Neural-network predictions for real and hypothetical materials:

formula	symmetry	method	remark	result
Au(111) on Ti-ended Ti2AlC(0001) (211 MAX structure)	-	ML-r²SCAN+rVV10	this method failed a lab check	work of separation 4.42 J/m²
Sr3Sc2O5Cl2	I4/mmm	ML-TASK	-	predicted band gap 5.76 eV